# Learned estimates of DFT results

compound; theory; remark; n-type barrier height [eV]
cubic ScSb(100)/chalcopyrite CaGeN2(001); ML-r2SCAN+rVV10 with HSE06 band edges; this method failed a lab check; 2.17
hexagonal TaS2(0001)/tetragonal Ga2AsP(001) [zincblende (100)], coincidence cell 4; ML-r2SCAN+rVV10 with HSE06 band edges; this method failed a lab check; 1.66